- BaGeAs2 in I4/mcm: ML-r2SCAN+rVV10 reflectance at 633 nm 37 %
- Ga<sub>2</sub>AlF<sub>9</sub> in No. 150: ML-r2SCAN meta-GGA largest piezoelectric energy harvesting (PEH) figure of merit 1.8 GPa
- Sc2In2S5 in Cm: ML-r2SCAN meta-GGA electron mass parallel to the c-axis 0.9 m₀
- HfNi4Cd in F-43m: ML-r2SCAN meta-GGA plasmonic quality factor −ε<sub>1</sub>/ε<sub>2</sub> at 633 nm 0.5